- NbRh2Zn [I4/mmm]: ML-r²SCAN width of the hyperbolic region 0.470 eV
- KBiTiO4 [P4/nmm]: ML-r²SCAN sum of IR intensities 8112 km/mol
- Mg5Sc6Ag2B8O27 [R3m]: ML-r²SCAN stiffness matrix element C13 92 GPa
- Rh3Cu4 [I4/mmm]: ML-r²SCAN luminous transmittance T_lum for a 10 nm thin film 18.0 %
- YAuPd4Al2 [P-6m2]: ML-r²SCAN A^U 0.145
- Mn2Pt6Al [P4_2/mnm]: ML-r²SCAN negative of the ratio of the real to the imaginary part of the permittivity at 633 nm 0.12
- Zr3Ta2Tc6Mo [P4/mmm]: ML-r²SCAN reflectance at 650 nm 56.8 %
- Dy3LuCr4Ir4O26 [Cmc21]: ML-r²SCAN A^U 0.70
- YAg7Zn5 [Imm2]: ML-r²SCAN resistivity–mean free path product (ρλ) 13.5 ×10⁻¹⁶ Ω m²
- YPt5Ge2 [Immm]: ML-r²SCAN stiffness matrix element C12 141 GPa
- Y2NiO4 [P4_2/ncm]: ML-PBEsol+U frequency of the highest polar LO mode 687 cm^-1
- CaGe6N8 [Imm2]: ML-r²SCAN vibrational free energy at 100 K 77.7 meV per atom
- Ca2RhMg2 [Immm]: ML-r²SCAN stiffness matrix element C44 18.9 GPa
- RaCrO4 [I41/a]: ML-r²SCAN binding energy per atom relative to free atoms (SOC included) 5.26 eV atom⁻¹
- In0.48Sn0.31Ga0.14Al0.07O1.66 glass: ML-r2SCAN+rVV10 (remark: a learned potential made the glass) average nearest-neighbor bond length 2.076 Å
- NaPbRhS3 [P2_1/m]: ML-r2SCAN+rVV10 predicted SOC-corrected band gap 0.67 eV